Estimated by a model fitted to DFT

ML-predicted HSE06 run on β-Ga2O3, substitutional Sb on the Ga sublattice diffusing with a Ga vacancy, q = -3 finished: diffusion barrier = 2.64 eV